Learned estimates of DFT results for known or invented materials.

Si56C41O3 glass (at.%, ρ = 2.719 g/cm³)
functional: ML-r2SCAN meta-GGA
remark: a learned potential made the glass
zero-frequency dielectric constant: 14.0

MnGeO4 (Pnma)
functional: ML-r2SCAN+rVV10
compression modulus: 164 GPa

triclinic C8H12FNO4Se (P-1, no. 2)
functional: ML-r2SCAN+rVV10
E_form: -0.42 eV atom⁻¹

TaS2 on diamond(110)
functional: ML-r2SCAN meta-GGA
specific interface energy γi: 3.90 J m-2

monoclinic thallium(I) metaphosphate (P21/c, no. 14)
functional: ML-r2SCAN meta-GGA
shear modulus G: 10.1 GPa

Lu on AlSb(110)
functional: ML-r2SCAN meta-GGA
specific interface energy γi: -1.28 J m-2

junction between AlSb0.9375P0.0625 and Al0.875Ga0.125As0.0625Sb0.9375, (110) orientation, at the in-plane lattice constant of GaSb
functional: ML-HSE06 + spin-orbit coupling
remark: this method failed a lab check
Ec(Al0.875Ga0.125As0.0625Sb0.9375) - Ec(AlP0.0625Sb0.9375): 0.03 eV

trigonal BiTl2Cu2 (P-3m1, no. 164), (0001) slab
functional: ML-r2SCAN meta-GGA
electron work function: 3.71 eV

V3B2/Si(111) contact
functional: ML-r2SCAN with HSE06 band edges
remark: this method failed a lab check
Schottky barrier to the conduction band: 0.50 eV

Fm-3m LiBr(100) on P4/nmm BaHfN2(001)
functional: ML-r2SCAN+rVV10 with HSE06 band edges
Ev(LiBr) - Ev(BaHfN2): -2.48 eV

triclinic BaRb5CsSi8O20 (P1, no. 1)
functional: ML-r2SCAN meta-GGA
effective mass of holes: 25.7 mₑ

Al2O3–La2O3–Ta2O5–SiO2 glass (49.5 mol% Al2O3, 21 mol% La2O3, 20 mol% Ta2O5, 9.5 mol% SiO2)
functional: ML-r2SCAN with HSE06's shift
remark: a learned potential made the glass; this method failed a lab check
predicted Tauc gap energy ET: 5.32 eV

cubic LiBr(110) grown on hexagonal LaGa2(0001)
functional: ML-r2SCAN+rVV10
remark: this method failed a lab check
W_sep: 0.94 J m-2

tetragonal MgGeP2(001) covered by cubic ScAl3(100)
functional: ML-r2SCAN+rVV10 with HSE06 band edges
remark: this method failed a lab check
Schottky barrier to the conduction band: 1.07 eV

crystalline TaV on top of a-Al2O3
functional: ML-r2SCAN meta-GGA
remark: a learned potential made the glass; this method failed a lab check
effective work function: 3.95 eV

orthorhombic GaLiSi2N4 (Pmn21, no. 31), (010) slab
functional: ML-r2SCAN meta-GGA
VBM depth below vacuum: 5.48 eV